Machine-learning estimates, not calculations

WSi$_2$(001)/Sr(10$\bar{1}$0) junction | ML-estimated r²SCAN+rVV10 | work of separation W$_{sep}$: 2.4 J/m²
Lu(10$\bar{1}$1)/LaZn$_5$(10$\bar{1}$0) junction | ML-estimated r²SCAN+rVV10 | work of separation W$_{sep}$: 2.79 J/m²
C2/c YNbO4(010) on Fm-3m Cs2ZrCl6(100) | ML-estimated r²SCAN+rVV10 | work of separation W$_{sep}$: 0.24 J/m²
Li(100)/PtAl(111) junction | ML-estimated r²SCAN+rVV10 | work of separation W$_{sep}$: 2.82 J/m²
Ti$_2$GaN(0001)/BeO(0001)A junction | ML-estimated r²SCAN+rVV10 (remark: this method failed a lab check: work of separation) | work of separation W$_{sep}$: 3.34 J/m²
Nb$_2$Se$_3$(10$\bar{1}$)/AgInO$_2$(01$\bar{1}$2) junction | ML-estimated r²SCAN+rVV10 (remark: this method failed a lab check: work of separation) | work of separation W$_{sep}$: 0.75 J/m²
SiO$_2$(110) [I$\bar{4}$2d]/CuScO$_2$(11$\bar{2}$2) junction | ML-estimated r²SCAN+rVV10 | work of separation W$_{sep}$: 2.21 J/m²
YAg(100)/Cu$_6$Sn$_5$(001) junction | ML-estimated r²SCAN+rVV10 | work of separation W$_{sep}$: 2.85 J/m²
P-62m TaN(10-10) on Cmce BaSiN2(010) | ML-estimated r²SCAN+rVV10 (remark: this method failed a lab check: work of separation) | work of separation W$_{sep}$: 1.03 J/m²
film of P3121 GeO2(10-10) on P63/mmc BaNiO3(10-10) | ML-estimated r²SCAN+rVV10 | work of separation W$_{sep}$: 1.6 J/m²
TmNiSb(110)/ScPdSb(110) junction | ML-estimated r²SCAN+rVV10 | work of separation W$_{sep}$: 3.02 J/m²
tetragonal PbTiO$_3$(100)/AgLaOS(102) junction | ML-estimated r²SCAN+rVV10 | work of separation W$_{sep}$: 1.56 J/m²
Ru(0001)/Na(100) junction | ML-estimated r²SCAN+rVV10 | work of separation W$_{sep}$: 1.51 J/m²
film of P-6m2 WC(10-11) on P63/mmc BaNiO3(10-10) | ML-estimated r²SCAN+rVV10 (remark: this method failed a lab check: work of separation) | work of separation W$_{sep}$: 1.98 J/m²
P6/mmm La10Si8O3(10-10) on I41/amd Zr9S2(101) | ML-estimated r²SCAN+rVV10 | work of separation W$_{sep}$: 2.65 J/m²
SrY$_2$O$_4$(001)/TiS$_3$(001) junction | ML-estimated r²SCAN+rVV10 | work of separation W$_{sep}$: 0.53 J/m²
Pt$_2$Si$_3$(0001)/RuAl$_2$(001) junction | ML-estimated r²SCAN+rVV10 (remark: this method failed a lab check: work of separation) | work of separation W$_{sep}$: 2.7 J/m²
SrPd$_5$(0001)/La$_2$GeI$_2$(0001) junction | ML-estimated r²SCAN+rVV10 (remark: this method failed a lab check: work of separation) | work of separation W$_{sep}$: 0.73 J/m²
ZrB$_2$(10$\bar{1}$1)/Sn(110) junction | ML-estimated r²SCAN+rVV10 | work of separation W$_{sep}$: 1.95 J/m²
NbIr$_3$(111)/CeO$_2$(110) junction | ML-estimated r²SCAN+rVV10 (remark: this method failed a lab check: work of separation) | work of separation W$_{sep}$: 1.82 J/m²
Cu(111) on TiAl-ended Ti3AlC(001) (antiperovskite structure) | ML-estimated r²SCAN+rVV10 (remark: this method has passed no lab check, and failed one on pairs that react) | work of separation W$_{sep}$: 3.07 J/m²
Cr$_3$Si(100)/TaN(11$\bar{2}$0) [P$\bar{6}$2m] junction | ML-estimated r²SCAN+rVV10 | work of separation W$_{sep}$: 3.1 J/m²
Ti$_2$AlN(0001)/Pd$_7$Se$_2$(001) junction | ML-estimated r²SCAN+rVV10 | work of separation W$_{sep}$: 4.52 J/m²
V(110)/Ta(100) junction | ML-estimated r²SCAN+rVV10 | work of separation W$_{sep}$: 4.52 J/m²
tetragonal MoO$_2$(001)/LuN(100) junction | ML-estimated r²SCAN+rVV10 (remark: this method failed a lab check: work of separation) | work of separation W$_{sep}$: 2.07 J/m²
P63/mcm Hf5Si3(0001) on P-3m1 Mg3Sb2(0001) | ML-estimated r²SCAN+rVV10 (remark: this method failed a lab check: work of separation) | work of separation W$_{sep}$: 2.75 J/m²
Cu(110)/NbIr(101) junction | ML-estimated r²SCAN+rVV10 | work of separation W$_{sep}$: 3.64 J/m²
Ti$_5$Al$_2$C$_3$(0001)/YSi(001) junction | ML-estimated r²SCAN+rVV10 | work of separation W$_{sep}$: 2.71 J/m²
cubic TaN(100)/YIr$_2$(111) junction | ML-estimated r²SCAN+rVV10 | work of separation W$_{sep}$: 2.83 J/m²
Al3Sc(111) on VC(001) (rock salt structure) | ML-estimated r²SCAN+rVV10 (remark: this method has passed no lab check, and failed one on pairs that react) | work of separation W$_{sep}$: 2.25 J/m²
P21/m HfTe3(001) on R-3m PdCoO2(01-12) | ML-estimated r²SCAN+rVV10 | work of separation W$_{sep}$: 0.87 J/m²
Ti$_2$AlN(10$\bar{1}$0)/MoP$_2$(021) junction | ML-estimated r²SCAN+rVV10 | work of separation W$_{sep}$: 1.88 J/m²